Estimates for ideal, clean interfaces

Co(0001) on MgWO4(−111) (wolframite structure) by estimated r2SCAN+rVV10 (remark: this method failed a lab check: a work of adhesion's change between two substrates) -> separation work 1.01 J m-2
Fm-3m Rh2P(100) on Pnnm RuSb2(010) by estimated r2SCAN+rVV10 (remark: this method failed a lab check: work of separation) -> ideal work of separation (W_sep) 3 J m-2